Crystal; Method; Remark; n-type SBH [eV]
Mg2Y on a Si(111) substrate, with As segregated at the interface; ML-r²SCAN with HSE06 band edges; this method failed a lab check; 0.30
HfW2 on AlGaN2(0001); ML-r²SCAN with HSE06 band edges; this method failed a lab check; 1.14
MoSi2 on an AlN(10-10) substrate; ML-r²SCAN with HSE06 band edges; this method failed a lab check; 2.31
ScPd2Ga on a GaN(10-10) substrate; ML-r²SCAN with HSE06 band edges; this method failed a lab check; 0.78